ML-r²SCAN, quasi-harmonic to first order gives Sr12Y3P3N5 [P6/mmm] a r²SCAN orientation-averaged coefficient of linear thermal expansion at 300 K of 13.4 ×10⁻⁶ K⁻¹. ML-r2SCAN gives monoclinic ZrTe2O8 [C2/m] a direction-averaged coefficient of linear thermal expansion (CLTE) at 300 K of 5.4 ×10⁻⁶ K⁻¹. ML-r²SCAN, quasi-harmonic to first order predicts that Ga31SbO48 [P1] has a r²SCAN orientation-averaged coefficient of linear thermal expansion at 300 K of 6.7 ×10⁻⁶ K⁻¹. ML-r2SCAN gives monoclinic ZnTe4Rh [C2/c] a direction-averaged coefficient of linear thermal expansion (CLTE) at 300 K of 13.7 ×10⁻⁶ K⁻¹. ML-r2SCAN gives tetragonal iron selenide (FeSe) [P-4m2] a direction-averaged coefficient of linear thermal expansion (CLTE) at 300 K of 11.0 ×10⁻⁶ K⁻¹. ML-r²SCAN, quasi-harmonic to first order predicts that orthorhombic CrScGaN [Cmc2_1] has a r²SCAN orientation-averaged coefficient of linear thermal expansion at 300 K of 10.2 ×10⁻⁶ K⁻¹. ML-r²SCAN, quasi-harmonic to first order gives AlPd2 [Pnma] a r²SCAN orientation-averaged coefficient of linear thermal expansion at 300 K of 12.2 ×10⁻⁶ K⁻¹. ML-r2SCAN predicts that tetragonal ZnTa2N4 [P4_122] has a direction-averaged coefficient of linear thermal expansion (CLTE) at 300 K of 6.4 ×10⁻⁶ K⁻¹. ML-r²SCAN+rVV10, quasi-harmonic to first order gives hexagonal SrRh3Zn2 [P6/mmm] a r²SCAN orientation-averaged coefficient of linear thermal expansion at 300 K of 10.9 ×10⁻⁶ K⁻¹. ML-r2SCAN predicts that hexagonal FeCo3 [P-6m2] has a direction-averaged coefficient of linear thermal expansion (CLTE) at 300 K of 13.2 ×10⁻⁶ K⁻¹. ML-r²SCAN, quasi-harmonic to first order gives hexagonal Hf2NbTaCu3 [P6mm] a r²SCAN orientation-averaged coefficient of linear thermal expansion at 300 K of 8.4 ×10⁻⁶ K⁻¹. ML-r²SCAN, quasi-harmonic to first order predicts that AlMnO3 [Pmn21] has a r²SCAN orientation-averaged coefficient of linear thermal expansion at 300 K of 5.5 ×10⁻⁶ K⁻¹.